Machine-learning estimates, not calculations

According to surrogate hybrid DFT (HSE06), the As$_{C}$–F$_{i}$ center in 4H-silicon carbide has a binding energy of the complex (As$_{C}$[1+] + F$_{i}$[1-] ⇌ (As$_{C}$–F$_{i}$)[0], > 0 is attractive) of 0.64 eV.

According to ML-hybrid DFT (HSE06), La on Hf's site next to interstitial Cu in HfO2 (Pca21) has a binding energy of the complex (La$_{Hf}$[1-] + Cu$_{i}$[1-] ⇌ (La$_{Hf}$–Cu$_{i}$)[2-], > 0 is attractive) of 0.35 eV.

According to ML-estimated hybrid DFT (HSE06), the C$_{O}$–F$_{i}$ center in rutile germanium dioxide has a binding energy of the complex (C$_{O}$[6+] + F$_{i}$[1-] ⇌ (C$_{O}$–F$_{i}$)[5+], > 0 is attractive) of 3.23 eV.

At the ML-estimated hybrid DFT (HSE06) level, the K$_{Al}$–Zn$_{La}$ center in rhombohedral lanthanum aluminate (R$\bar{3}$c, No. 167) shows a binding energy of the complex (K$_{Al}$[1+] + Zn$_{La}$[0] ⇌ (K$_{Al}$–Zn$_{La}$)[1+], > 0 is attractive) of 1.82 eV.

According to ML-estimated hybrid DFT (HSE06), the Mn$_{Hf}$–Cu$_{i}$ center in ordered Hf$_{0.5}$Zr$_{0.5}$O$_2$ (Pc, No. 7) (an ordered alloy) has a binding energy of the complex (Mn$_{Hf}$[1+] + Cu$_{i}$[2+] ⇌ (Mn$_{Hf}$–Cu$_{i}$)[3+], > 0 is attractive) of 0.16 eV.

According to estimated hybrid DFT (HSE06), the N$_{Ge}$–N$_{i}$ center in zincblende Si$_{0.5}$Ge$_{0.5}$ (an ordered alloy) has a binding energy of the complex (N$_{Ge}$[0] + N$_{i}$[0] ⇌ (N$_{Ge}$–N$_{i}$)[0], > 0 is attractive) of 1.88 eV.

At the estimated hybrid DFT (HSE06) level, the Be$_{Al}$–C$_{Al}$ center in alpha-alumina (R$\bar{3}$c, No. 167) shows a binding energy of the complex (neutral defects, > 0 is attractive) of 4.59 eV.

At the estimated hybrid DFT (HSE06) level, S on O's site next to interstitial Co in bixbyite In2O3 (Ia-3) shows a binding energy of the complex (neutral defects, > 0 is attractive) of 0.06 eV.

According to ML-hybrid DFT (HSE06), the Ge$_{Zr}$–Sn$_{Si}$ center in zircon-type ZrSiO$_4$ has a binding energy of the complex (neutral defects, > 0 is attractive) of 0.38 eV.

According to ML-hybrid DFT (HSE06), the Fe$_{Al}$–Fe$_{i}$ center in aluminum nitride (AlN) has a binding energy of the complex (Fe$_{Al}$[0] + Fe$_{i}$[2+] ⇌ (Fe$_{Al}$–Fe$_{i}$)[2+], > 0 is attractive) of 0.47 eV.

According to estimated hybrid DFT (HSE06), K on Sn's site next to Mg on Sn's site in alpha-SnO (P4/nmm) has a binding energy of the complex (Fermi energy at the valence band edge, > 0 is attractive) of 0.41 eV.

At the estimated hybrid DFT (HSE06) level, C on Ga's site next to Na on Ga's site in wurtzite GaN (P63mc) shows a binding energy of the complex (C$_{Ga}$[1+] + Na$_{Ga}$[2-] ⇌ (C$_{Ga}$–Na$_{Ga}$)[1-], > 0 is attractive) of 1.67 eV.

According to ML-hybrid DFT (HSE06), the Se$_{O}$–Mn$_{i}$ center in monoclinic zirconia has a binding energy of the complex (Se$_{O}$[0] + Mn$_{i}$[0] ⇌ (Se$_{O}$–Mn$_{i}$)[0], > 0 is attractive) of 0.28 eV.

At the estimated hybrid DFT (HSE06) level, the Cu$_{i}$–Cu$_{i}$ center in C-type scandium oxide shows a binding energy of the complex (Cu$_{i}$[1-] + Cu$_{i}$[1-] ⇌ (Cu$_{i}$–Cu$_{i}$)[2-], > 0 is attractive) of 0.44 eV.

According to ML-estimated hybrid DFT (HSE06), the N$_{O}$–O$_{i}$ center in alpha-quartz silica has a binding energy of the complex (N$_{O}$[1+] + O$_{i}$[0] ⇌ (N$_{O}$–O$_{i}$)[1+], > 0 is attractive) of 2.53 eV.

According to estimated hybrid DFT (HSE06), Cd on Sn's site next to interstitial F in rutile SnO2 (P42/mnm) has a binding energy of the complex (Cd$_{Sn}$[2-] + F$_{i}$[1-] ⇌ (Cd$_{Sn}$–F$_{i}$)[3-], > 0 is attractive) of -0.57 eV.

At the surrogate hybrid DFT (HSE06) level, Mg on Si's site next to interstitial Mn in HfSiO4 (I41/amd) shows a binding energy of the complex (neutral defects, > 0 is attractive) of 7.08 eV.

At the estimated hybrid DFT (HSE06) level, the C$_{Si}$–Ca$_{Si}$ center in beta-silicon nitride (P6$_3$/m, No. 176) shows a binding energy of the complex (C$_{Si}$[0] + Ca$_{Si}$[2-] ⇌ (C$_{Si}$–Ca$_{Si}$)[2-], > 0 is attractive) of 1.1 eV.

According to ML-predicted hybrid DFT (HSE06), the Li$_{Mg}$–Zn$_{Mg}$ center in magnesium oxide (MgO) has a binding energy of the complex (Li$_{Mg}$[1-] + Zn$_{Mg}$[1+] ⇌ (Li$_{Mg}$–Zn$_{Mg}$)[0], > 0 is attractive) of 0.58 eV.

At the ML-hybrid DFT (HSE06) level, In on Ga's site next to P on As's site in zinc-blende GaAs (F-43m) shows a binding energy of the complex (In$_{Ga}$[0] + P$_{As}$[0] ⇌ (In$_{Ga}$–P$_{As}$)[0], > 0 is attractive) of 0.07 eV.

According to ML-predicted hybrid DFT (HSE06), the Re$_{Al}$–Li$_{i}$ center in aluminum arsenide (AlAs) has a binding energy of the complex (Re$_{Al}$[2+] + Li$_{i}$[1+] ⇌ (Re$_{Al}$–Li$_{i}$)[3+], > 0 is attractive) of -0.66 eV.

According to ML-hybrid DFT (HSE06), F on O's site next to Sr on La's site in hexagonal La2O3 (P-3m1) has a binding energy of the complex (Fermi energy at mid-gap, > 0 is attractive) of 0.27 eV.

According to surrogate hybrid DFT (HSE06), the In$_{Ga}$–Li$_{Ga}$ center in monoclinic gallium oxide has a binding energy of the complex (Fermi energy at mid-gap, > 0 is attractive) of 0.04 eV.

At the ML-predicted hybrid DFT (HSE06) level, the Ga$_{Be}$–V$_{O}$ center in wurtzite beryllium oxide (P6$_3$mc, No. 186) shows a binding energy of the complex (Ga$_{Be}$[1+] + V$_{O}$[0] ⇌ (Ga$_{Be}$–V$_{O}$)[1+], > 0 is attractive) of 2.3 eV.

According to ML-predicted hybrid DFT (HSE06), the Al$_{In}$–Mn$_{In}$ center in indium phosphide (InP) has a binding energy of the complex (Fermi energy at the conduction band edge, > 0 is attractive) of 0 eV.

At the ML-hybrid DFT (HSE06) level, interstitial F next to interstitial Ni in diamond cubic Si (Fd-3m) shows a binding energy of the complex (Fermi energy at the conduction band edge, > 0 is attractive) of 0.36 eV.

According to surrogate hybrid DFT (HSE06), the Ag$_{Ge}$–H$_{i}$ center in germanium (Ge) has a binding energy of the complex (Fermi energy at the conduction band edge, > 0 is attractive) of 0.74 eV.

At the ML-predicted hybrid DFT (HSE06) level, the Ca$_{Si}$–O$_{i}$ center in disilicon dinitride oxide (Si$_2$N$_2$O) (Cmc2$_1$, No. 36) shows a binding energy of the complex (Ca$_{Si}$[2-] + O$_{i}$[0] ⇌ (Ca$_{Si}$–O$_{i}$)[2-], > 0 is attractive) of 0.88 eV.

At the ML-predicted hybrid DFT (HSE06) level, the Cl$_{i}$–Cr$_{i}$ center in cadmium telluride (CdTe) shows a binding energy of the complex (neutral defects, > 0 is attractive) of 1.05 eV.

At the ML-estimated hybrid DFT (HSE06) level, the Ca$_{Zn}$–Fe$_{Ga}$ center in IGZO (InGaZnO$_4$) (P2/m, No. 10) (an ordered alloy) shows a binding energy of the complex (neutral defects, > 0 is attractive) of 0.05 eV.

According to surrogate hybrid DFT (HSE06), the C$_{O}$–Li$_{Cu}$ center in cuprite cuprous oxide has a binding energy of the complex (neutral defects, > 0 is attractive) of -0.17 eV.

According to ML-estimated hybrid DFT (HSE06), the Cl$_{O}$–Hf$_{Zn}$ center in zinc oxide (ZnO) has a binding energy of the complex (Cl$_{O}$[1+] + Hf$_{Zn}$[2+] ⇌ (Cl$_{O}$–Hf$_{Zn}$)[3+], > 0 is attractive) of -1.31 eV.